compound	symmetry	system	theory	remark	result
amorphous In<sub>2</sub>O<sub>3</sub>–SnO<sub>2</sub>–ZnO (37.9 mol% In<sub>2</sub>O<sub>3</sub>, 38.6 mol% SnO<sub>2</sub>, 23.4 mol% ZnO)	-	-	ML-DFT-r2SCAN	a learned potential made the glass	static dielectric constant ε<sub>0</sub> 15.6
ZrIr<sub>3</sub> on GaN(10-10)	-	-	ML-DFT-r2SCAN	-	energy per unit interface area 1.60 J m⁻²
AsGaPd<sub>2</sub>Ti<sub>2</sub>	I-42d, no. 122	-	ML-DFT-r2SCAN	without LO-TO splitting	maximum zone-center phonon frequency (no LO-TO splitting) 273 cm-1
CIn<sub>2</sub>S<sub>2</sub>Sr	P-3m1, no. 164	-	ML-DFT-r2SCAN	-	optical dielectric constant calculated with r2SCAN 7.95
CTh<sub>3</sub>Tl	Pm-3m, no. 221	-	ML-DFT-r2SCAN	-	electrical resistivity at 300 K 48 μΩ-cm
amorphous Ti53Si47 oxynitride with 79% N	-	-	ML-r2SCAN with HSE06's shift	a learned potential made the glass; this method failed a lab check	estimated Tauc bandgap E<sub>g</sub> 3.06 eV
Al<sub>0.5625</sub>Ga<sub>0.4375</sub>As/GaP interface, coherently strained to (001)-oriented In<sub>0.25</sub>Ga<sub>0.75</sub>As	-	-	ML-HSE06 with spin–orbit coupling	this method failed a lab check	valence band offset ΔE<sub>v</sub> (positive if lower in GaP) -0.10 eV
rhombohedral BaTiO<sub>3</sub>(11-20)/SnS<sub>2</sub>(0001) stack	-	-	ML-r2SCAN+rVV10	this method failed a lab check	ideal work of separation 0.30 J m⁻²
Bi<sub>3</sub>O<sub>8</sub>ScTe<sub>2</sub>	Fddd, no. 70	interstitial B	an ML model of the study of a defect (r2SCAN, against HSE06's band edges)	further charges may be stable	ΔE<sub>f</sub> of the defect at midgap under optimal growth conditions for its formation 2.48 eV
P<sub>2</sub>Ra<sub>2</sub>S<sub>6</sub>	P2<sub>1</sub>/c, no. 14	-	ML-r2SCAN+rVV10	-	estimated energy gap 3.54 eV
Pt<sub>3</sub>Si on AlN(0001)	-	-	ML-r2SCAN with HSE06 band edges	this method failed a lab check	electron barrier height 3.20 eV
Ge<sub>19</sub>Hf<sub>3</sub>Mn<sub>21</sub> (210) surface	I4<sub>1</sub>/amd, no. 141	-	ML-r2SCAN+rVV10	-	surface energy 1.69 J m⁻²
Cu(111) on AlF3(11−20) (rhombohedral trifluoride structure)	-	-	ML-r2SCAN+rVV10 with HSE06 band edges	-	electron barrier height 1.78 eV
SbTa<sub>2</sub>Ti	Cmcm, no. 63	-	ML-r2SCAN+rVV10	-	B<sub>0</sub> 161 GPa
crystalline ZrAlC<sub>2</sub>/amorphous SiO<sub>2</sub> interface	-	-	ML-DFT-r2SCAN	a learned potential made the glass	work of adhesion W<sub>ad</sub> for rigid separation 2.19 J m⁻²
LaP3O9	C2221	-	ML-HSE06 with spin-orbit coupling where it matters, over all directions	-	electron effective mass 13.4 m_e